At the ML-r²SCAN level, an orthorhombic Zn3Be2S5(131) slab (C222) shows a surface energy of 0.56 J/m².
At the ML-r2SCAN with HSE06 band edges level, a Cr atom occupying a Rh lattice site (Cr(Rh)) in monoclinic Ca6Y2Rh4O15 (C2) (remark: further charges may be stable) shows a transition level above valence band (+1/0) of 0.94 eV.
According to ML-r²SCAN, a monoclinic Ca3TiNb4O15(100) slab (Pc) has a surface energy of 1.06 J/m².
At the ML-r2SCAN+rVV10 level, CsCl(110) (Pm-3m) with a TbZn(110) (Pm-3m) overlayer (remark: this method failed a lab check) shows a work of separation of 0.53 J/m².